Rough figures, taken from calculations and perturbed at random.

Result for a vacancy on the Si sublattice adjacent to O at an interstitial site in beta-trisilicon tetranitride (remark: v_Si–O_i(0) can rearrange into a lower defect; v_Si–O_i(-1) can rearrange into a lower defect; v_Si–O_i can rearrange into a lower defect), approximate hybrid DFT (HSE06) level, (1-/0) CTL below the CBM: 4.54 eV.
For the Si<sub>0.5</sub>Ge<sub>0.5</sub>/Ge(001) heterojunction with an interfacial Ge or Si atom replaced by Be (at a coverage of 1.55 × 10¹⁴ atoms cm⁻²) (remark: the alloy is an ordered stand-in), the approximate hybrid DFT (HSE06) energy change on moving the impurity from bulk germanium to the interface is about 0.13 eV.
The E<sub>m</sub> (3D) obtained with approximate hybrid DFT (HSE06) for vacancy-assisted diffusion of substitutional Zr on Ga sites in wurtzite gallium mononitride (P6<sub>3</sub>mc, q = -2) is 2.8 eV.
According to approximate hybrid DFT (HSE06), the association energy (neutral defects, positive means attraction) for Mg on Zr's site next to Ta on Zr's site in monoclinic ZrO2 (P21/c) equals 3.57 eV.
The approximate r²SCAN+rVV10 with HSE06 band edges conduction band offset E<sub>c</sub>(MgBr<sub>2</sub>) − E<sub>c</sub>(HfNBr) for magnesium bromide/hafnium nitride bromide bilayer is 1.84 eV.
Evaluating the energy change on segregation from the bulk for the B-doped a-Ti<sub>0.50</sub>(Si,Ge)0.50 contact on Si<sub>0.5</sub>Ge<sub>0.5</sub> (wide sample 6, dopant on Ge site 6 in layer 1, coordination 1 Ti + 1 Ge + 2 Si) with approximate HSE06 + spin-orbit coupling gives about 0.05 eV.
The table lists the approximate hybrid DFT (HSE06) energy change on moving the impurity from bulk germanium to the interface for Br as an interstitial at the interface of Ge on Si(111) (1.95×10¹⁴ per cm²) (remark: another sort of site lies lower) as 0.0 eV.
Q: What is the approximate r²SCAN+rVV10 with HSE06 band edges valence band offset E<sub>v</sub>(CdPSe<sub>3</sub>) − E<sub>v</sub>(WSi<sub>2</sub>N<sub>4</sub>) for WSi<sub>2</sub>N<sub>4</sub>/CdPSe<sub>3</sub> bilayer (remark: this method failed a lab check: barrier for holes)? A: about -0.1 eV.
Note on HfSi on Si(111), with segregated Ga (remark: this method failed its lab check): p-SBH with approximate r²SCAN with HSE06 band edges is about 0.07 eV.
In approximate DFT (r2SCAN), the peak energy of the highest guest-atom jump associated with vacancy-assisted diffusion of substitutional F on O sites in polar orthorhombic hafnium(IV) oxide (Pca2<sub>1</sub>, q = +1) (remark: At the highest saddle the closed shell isn't the lowest electronic state; If the spin changes on the way, to 2 unpaired electrons, the barrier in r2SCAN could be as low as 2.42 eV; If the spin changes on the way, to 2 unpaired electrons, the barrier in HSE06 could be as low as 2.57 eV; In r2SCAN, in the smaller cell, this record's own spin lies at only 1.73 eV at the highest saddle of the path with 2 unpaired electrons) is 3.10 eV.
The value we adopt for the approximate r²SCAN+rVV10 with HSE06 band edges conduction band offset E<sub>c</sub>(HfSeS) − E<sub>c</sub>(MoSSe) of HfSeS/MoSSe bilayer is about -1.42 eV.
Within the approximate hybrid DFT (HSE06) approximation, the energy barrier for migration along [0 0 1] for Ag hopping between interstitial positions in orthorhombic disilicon dinitride oxide (Cmc2<sub>1</sub>, q = 0, unpaired electrons: 1) takes the value about 0.60 eV.
Within the approximate DFT (r2SCAN) approximation, the solute-vacancy binding energy (positive when binding is favorable) for vacancy-assisted diffusion of substitutional Ag on Pt sites in fcc platinum (Fm-3m) takes the value about -0.07 eV.
